Q: What does ML-DFT (r2SCAN) give for Mg-doped Cu at 850 K?
A: The free energy of grain boundary segregation is -0.44 eV.

Q: What does ML-DFT (r2SCAN) give for Ge2Pt (Cmcm, #63)?
A: The bulk modulus B_0 is 126 GPa.

Q: What does ML-DFT (r2SCAN) give for La2AgAu4Ga3 (P-4m2, #115)?
A: The bulk modulus B_0 is 98 GPa.

Q: What does ML-DFT (r2SCAN) give for AuRh3B (Pm-3m, #221) (remark: without LO-TO splitting)?
A: The highest-frequency Γ mode without LO–TO splitting is 550 cm^-1.

Q: What does ML-DFT (r2SCAN) give for Sr4La2Mg2Zn2Te11 (Cmmm, #65)?
A: The directionally averaged lattice thermal conductivity κ_l at 300 K for a monoisotopic composition (Peierls–Boltzmann equation, r2SCAN) is 0.81 W/(m K).

Q: What does ML-r2SCAN+rVV10 with HSE06 band edges give for the cubic YZn(100)/orthorhombic AlGaN2(100) [wurtzite (11-20)] contact (remark: this method failed a lab check)?
A: The electron Schottky barrier is 1.96 eV.

Task: estimate the ML-DFT (r2SCAN) result for the Al_Ge–Ge_Al double antisite in Al4GeO8 (C2/m, #12) (charge: 0).
Answer: formation energy of a pair of neighbouring anti-site defects 0.36 eV

Task: estimate the ML-DFT (r2SCAN) result for Lu2Se3 (111) (Ia-3, #206) (from the bulk band edges).
Answer: ionization potential 5.85 eV

Task: estimate the ML-DFT (r2SCAN) result for Cs2Mn3S4 (P-62m, #189) (at 300 K).
Answer: phonon thermal conductivity of the isotopically pure crystal 1.77 W/(m K)

Task: estimate the ML-DFT (r2SCAN) result for the (211) surface of ScCu2Al7 (P4/mnc).
Answer: γ_surf 1.21 J/m²

Q: What does ML-DFT (r2SCAN) give for ScPt2Zn2 (P21/m, #11)?
A: The intraband plasma frequency is 4.40 eV.

Task: estimate the ML-DFT (r2SCAN) result for La2PtGa8 (P4/mmm).
Answer: estimated electronic band gap 0.00 eV

Q: What does ML-DFT (r2SCAN) give for Sc4BeCu4Pt5 (110) (C2/m, #12)?
A: The γ_surf is 1.60 J/m².

Q: What does ML-DFT (r2SCAN) give for LiNi2Se3 (R-3m)?
A: The heat of formation is -0.58 eV atom⁻¹.

Task: estimate the ML-DFT (r2SCAN) result for Nb3MnCo4 (R-3m, #166).
Answer: intraband plasma frequency 2.65 eV

Task: estimate the ML-DFT (r2SCAN) result for Ti4V7MoAl4 (P-43m, #215).
Answer: estimated electronic band gap 0.00 eV